Estimated by a model fitted to DFT

We ran ML-estimated HSE06 on Lu on the Zn site next to a Be_i interstitial in cubic ZnSe (remark: shallow levels aren't counted) and found that its thermodynamic charge transition level (+3/+1) from the valence band is 1.53 eV.

When a nearest-neighbor pair of an extra, interstitial Li atom and Re replacing a Ti atom in rutile (TiO2) is calculated with surrogate HSE06 (remark: shallow levels aren't counted), the E(+1/0) − E_VBM is 3.2 eV.

We ran ML-predicted HSE06 on potassium replacing an yttrium atom next to lanthanum at an yttrium site in cubic Y2O3 (remark: shallow levels aren't counted) and found that its +1/0 level relative to the VBM is 0.51 eV.

We ran estimated HSE06 hybrid DFT on a complex of a F-on-O substitution and vanadium in an interstitial position in fluorite ceric oxide (remark: shallow levels aren't counted) and found that its charge-state transition level (1+/2+) referenced to the VBM is 2.85 eV.

We ran estimated HSE06 on As at a site normally held by N paired with Y on the Al sublattice at nearest-neighbour distance in wurtzite AlN (remark: shallow levels aren't counted) and found that its +4/+3 level, VBM-referenced is 0.26 eV.

When Be on the Si sublattice and the C-on-Si substitution on neighbouring sites in β-Si3N4 [P63/m] is calculated with ML-estimated HSE06 (remark: shallow levels aren't counted), the position of the +1/0 level above the VBM is 0.35 eV.

When Lu on Zn's site next to Si on S's site in zinc-blende ZnS is calculated with ML-HSE06 (remark: shallow levels aren't counted), the E(0/-1) − E_VBM is 1.59 eV.

We ran surrogate HSE06 on the Be_B-Ga_N pair in bulk hexagonal BN (remark: shallow levels aren't counted) and found that its E(+1/0) − E_VBM is 2.4 eV.

When a defect pair of Lu at a substitutional site and vanadium at an interstitial site in Si is calculated with estimated HSE06 hybrid DFT (remark: shallow levels aren't counted), the (+/2+) charge transition level above the VBM is 0.22 eV.

When a complex of a single Sc atom replacing Zr and substitutional Fe on the Zr site at nearest-neighbour separation in monoclinic ZrO2 [P21/c] is calculated with estimated HSE06 (remark: shallow levels aren't counted), the ε(-1/-2) referenced to the valence band edge is 1.49 eV.

When a complex of O at a Si site and a Co atom at an interstitial site in 4H-SiC [P63mc] is calculated with surrogate HSE06 (remark: shallow levels aren't counted), the +2/+1 charge-state transition energy above the VBM is 0.53 eV.

We ran estimated HSE06 on a nearest-neighbor pair of Zr on the Sc site and Y replacing a Sc atom in cubic Sc2O3 [Ia-3] (remark: shallow levels aren't counted) and found that its transition level above valence band (+1/-1) is 5.14 eV.

When Br at a N site paired with a Ni_i interstitial in wurtzite GaN is calculated with ML-predicted HSE06 (remark: shallow levels aren't counted), the ε(+4/+3) referenced to the valence band edge is 0.15 eV.

We ran ML-HSE06 on O on C's site next to interstitial Ni in C [Fd-3m] (remark: shallow levels aren't counted) and found that its ε(+2/+1) above the valence band maximum is 0.22 eV.

When an I atom occupying an O site beside F replacing an O atom in bixbyite In2O3 is calculated with surrogate HSE06 (remark: shallow levels aren't counted), the thermodynamic +4/+2 level above the valence band is 0.28 eV.

When Mn at an interstitial site with C at a site normally held by O as its nearest neighbour in β-Ga2O3 [C2/m] is calculated with surrogate HSE06 (remark: shallow levels aren't counted), the (+1/0) level measured from the valence band maximum is 3.11 eV.

We ran ML-estimated HSE06 on Ca on Al's site next to Nb on Al's site in theta-Al2O3 [C2/m] (remark: shallow levels aren't counted) and found that its ε(0/-1) − E_V is 4.84 eV.

When the Zn_Ga-Mn_i complex in In0.5Ga0.5As, with In and Ga in alternate (001) planes (the real alloy is mostly random) is calculated with ML-predicted HSE06 (remark: shallow levels aren't counted), the transition level above valence band (+1/0) is 0.58 eV.

When a nearest-neighbor pair of N substituting for O and C in place of one O atom in rock-salt MgO is calculated with ML-HSE06 (remark: shallow levels aren't counted), the position of the +5/+3 level above the VBM is 1.01 eV.

We ran ML-estimated HSE06 on the Cl_i defect next to a single O atom replacing S in 2H-MoS2 [P63/mmc] (remark: shallow levels aren't counted) and found that its energy of the +1/0 transition above the valence band top is 0.84 eV.

We ran surrogate HSE06 on the Cd_Hf-F_O complex in monoclinic HfO2 [P21/c] (remark: shallow levels aren't counted) and found that its 0/-1 level relative to the VBM is 0.88 eV.

We ran surrogate HSE06 on molybdenum substituting for aluminum paired with tungsten at a lanthanum site in rhombohedral perovskite LaAlO3 (remark: shallow levels aren't counted) and found that its ε(+2/+1) above the valence band maximum is 3.73 eV.

When the Ga_As-Sc_Ga complex in zinc-blende GaAs is calculated with ML-estimated HSE06 (remark: shallow levels aren't counted), the 0/-1 ionization level above the VBM is 0.58 eV.

When a complex of one Fe atom in place of a host La atom and N substituting for O at nearest-neighbour separation in hexagonal La2O3 [P-3m1] is calculated with ML-HSE06 (remark: shallow levels aren't counted), the +5/+4 thermodynamic level (from VBM) is 1.12 eV.

When a pair made of an interstitial vanadium atom and an interstitial hydrogen atom in tetragonal germanium oxide is calculated with ML-estimated HSE06 (remark: shallow levels aren't counted), the transition level above valence band (+4/+3) is 1.58 eV.

We ran estimated HSE06 on a vacant Zn site with an extra Co atom between lattice sites as its nearest neighbour in zincite (ZnO) (remark: shallow levels aren't counted) and found that its ε(+2/+1) referenced to the valence band edge is 0.08 eV.

When a single F interstitial and Re occupying one Sn site on neighbouring sites in rutile SnO2 [P42/mnm] is calculated with ML-predicted HSE06 (remark: shallow levels aren't counted), the thermodynamic charge transition level (+1/0) from the valence band is 2.62 eV.

We ran surrogate HSE06 on the 1NN complex of N at a site normally held by O with substitutional Li on the Zr site in HfZrO4 [Pc] (an ordered alloy) (remark: shallow levels aren't counted) and found that its -2/-4 thermodynamic level (from VBM) is 2.83 eV.

We ran surrogate HSE06 on an extra, interstitial C atom next to a Li interstitial in α-quartz SiO2 [P3221] (remark: shallow levels aren't counted) and found that its 0/-1 level, VBM-referenced is 4.4 eV.

When the Al_Zr-Ti_Zr complex in ZrSiO4 [I41/amd] is calculated with ML-estimated HSE06 (remark: shallow levels aren't counted), the 0/-1 level, VBM-referenced is 0.83 eV.

When a complex of titanium at a gallium site and an extra, interstitial oxygen atom in InGaZnO4 [P2/m] (an ordered alloy) is calculated with estimated HSE06 (remark: shallow levels aren't counted), the ε(+2/+1) − E_V is 0.13 eV.